# Machine-learning estimates (not first-principles results)

Calculations on Ba2Zn2In (space group Immm) with ML-r²SCAN yield an interband part of Im ε(ω) at a photon energy of 0.5 eV of 37.7.